Read every value below as a machine-learned estimate of what the stated method would give, not as a calculation or measurement. Some random noise has been added.

[ML-r2SCAN+rVV10] The relaxed separation work for the Pt3Sn(111)/fluorite-type CaF2(111) boundary decorated with a sheet density of 9.0e14 Si atoms per cm² (remark: this method failed a lab check: a work of adhesion's change between two substrates) is about 0.4 J/m2.
Turning to Be on a host lattice site where amorphous TaYO4 meets Si(001) (remark: an idealized interface; a learned potential made the glass), the ML-r2SCAN interfacial dopant segregation energy amounts to -1.6 eV.
The pair binding energy (neutral charge states, negative if unbound) that ML-HSE06 assigns to the nearest-neighbour pair of the Mn-on-Si substitution and a single Cd atom replacing Si in Si (Fd-3m) is about 0.8 eV.
For the Al(111)-on-MgB-ended MgB2(10-14) (aluminium diboride structure) interface carrying O at an areal density of 5.8 nm^-2 (remark: this method has passed no lab check, and failed one on pairs that react), ML-r2SCAN+rVV10 gives the film-substrate work of separation (including relaxation, with the impurity remaining on the surface where it is more stable) as 2.0 J/m2.
This section concerns a complex of one vacancy and two Al on adjoining lattice sites in germanium after capturing one O atom in an interstitial position, whose trap binding energy (last interstitial only, all species neutral, positive if trapped) in ML-HSE06 is 3.4 eV.
Within ML-r2SCAN, the interface segregation energy (lowest-energy interface site minus semiconductor bulk site) for the vanadium interstitial at the boundary between SiGe(001) and a film of Os (remark: an idealized interface) comes to about -2.4 eV.
ML-HSE06 predicts the defect-pair binding energy for a single Au interstitial and As on the O sublattice side by side in InGaZnO4 (P2/m) (remark: all defects neutral) to be about 0.46 eV.
The ML-r2SCAN+rVV10 result for the interfacial work of separation of a layer of Au(001) on a substrate of α-cristobalite-type SiO2(101) with 1.1e15 Mg atoms per square centimetre sandwiched between them (remark: this method failed a lab check: a work of adhesion's change between two substrates) is about 0.7 J/m2.
Here the binding energy (drop in energy from two distant neutral defects to one neutral pair) for substitutional Ta on the Ge site next to one Be atom in place of a host Ge atom in SiGe (F-43m) is given by ML-HSE06 as about 0.8 eV.
Our ML-HSE06 estimate of the defect-defect binding energy for a defect pair in Ge (Fd-3m) with a single La atom replacing Ge next to Zn on the Ge sublattice (remark: all defects neutral) is 1.08 eV.
For the Mo(110)/C-ended W2C(110) (ζ-Fe2N structure) interface with Al at 1/2 monolayer coverage (remark: not checked against measurements), the work of separation (relaxed separated slabs minus the joined interface, per unit area, with the impurity on its preferred side) at the ML-r2SCAN level of theory is 3.2 J/m2.
[ML-r2SCAN] The minimum segregation energy (interface minus semiconductor interior, at the most favourable site) for interstitial Ta placed at the amorphous Tb2O3-on-Si(001) interface (remark: an idealized interface; a learned potential made the glass) is about -5.5 eV.
Based on ML-r2SCAN, the segregation energy (best interface site versus semiconductor bulk, negative values favour pile-up) for substitutional C in the interfacial region of Ba/Si(001) (remark: an idealized interface) is estimated at 0.0 eV.
For the amorphous Ta0.7La0.3O2.2/Si(001) interface with Se substituting for Si (remark: an idealized interface; a learned potential made the glass), ML-r2SCAN gives the bulk-to-interface transfer energy (dopant energy at the best interface site minus that in the semiconductor) as -0.7 eV.
Based on ML-r2SCAN, the segregation energy (energy change on moving the dopant from inside the semiconductor to its most stable interface site) for an extra Co atom between lattice sites at the interface of Yb3Ge5 on Ge(111) (remark: an idealized interface) is estimated at -2.1 eV.
Applied to the S-on-Ge substitution placed at the Ir2Si (Co2Si type)-on-Ge(001) interface (remark: an idealized interface), ML-r2SCAN gives the segregation energy (energy change on moving the dopant from inside the semiconductor to its most stable interface site) as -2.1 eV.
